Estimated by a model fitted to DFT

crystal  symmetry  system  theory  remark  result
4H-SiC  P6_3mc  defect pair of tantalum replacing carbon and gallium replacing carbon  ML-estimated HSE06  -  complex binding energy (> 0 is attractive) for Ga_C[0] + Ta_C[+] -> (Ga_C–Ta_C)[+] 0.6 eV
GaN  -  defect pair of cobalt at an interstitial site and carbon replacing nitrogen  ML-predicted HSE06  shallow levels aren't counted  E(+/2+) - E_VBM 0.89 eV
monoclinic HfO2  -  defect pair of tellurium replacing oxygen and aluminum replacing hafnium  ML-estimated HSE06  shallow levels aren't counted  E(5+/7+) - E_VBM 0.59 eV